Surrogate-model predictions for known or invented materials (not calculations)

Q: What does ML-r2SCAN with HSE06 band edges give for a vacancy on the oxygen sublattice in Ba3Al10FeGe2O24 in No. 36 (at the chemical potential limit most favorable to the defect) (remark: further charges may be stable)?
A: The formation energy with the Fermi level at midgap is 1.3 eV.

Task: estimate the ML-r2SCAN with HSE06 band edges result for a hydrogen interstitial in SrTaF7 in No. 11 (at the chemical potential limit most favorable to the defect) (remark: further charges may be stable).
Answer: formation energy with the Fermi level at midgap 0.3 eV

Task: estimate the ML model of the study of a defect (r2SCAN, against HSE06's band edges) result for the oxygen self-interstitial in Au2O3 in No. 206 (remark: further charges may be stable).
Answer: E_form (mid-gap Fermi level, growth conditions favoring the defect) 2.0 eV

Q: What does ML-r2SCAN with HSE06 band edges give for a vacancy on the holmium sublattice in HoBO3 in No. 62 (at the chemical potential limit most favorable to the defect) (remark: further charges may be stable)?
A: The formation energy with the Fermi level at midgap is 0.8 eV.

Q: What does ML-r2SCAN with HSE06 band edges give for Ce on Li's site in Li3BN2 in P21/c (in the growth that favours it most) (remark: further charges may be stable)?
A: The formation energy with the Fermi level at midgap is 2.1 eV.

Q: What does ML-r2SCAN+rVV10 with HSE06 band edges give for Ni on Mg's site in Mg3PBr3 in Pm-3m (in the growth that favours it most) (remark: further charges may be stable)?
A: The formation energy with the Fermi level at midgap is 1.3 eV.

Q: What does ML-r2SCAN+rVV10 with HSE06 band edges give for an aluminum-on-germanium substitution in CdIn2GeAs4 in No. 121 (at the chemical potential limit most favorable to the defect) (remark: further charges may be stable)?
A: The formation energy with the Fermi level at midgap is 0.4 eV.

Q: What does ML-r2SCAN+rVV10 with HSE06 band edges give for Mg on Li's site in LiGe2SbTe4 in R3m (in the growth that favours it most) (remark: further charges may be stable)?
A: The formation energy with the Fermi level at midgap is 0.5 eV.